formula; symmetry; theory; α_s (opaque sample) [%]
Al3Pd4Cu; P4/mmm; ML-r2SCAN; 28.3
CdC; P-3m1; ML-r2SCAN+rVV10; 39.5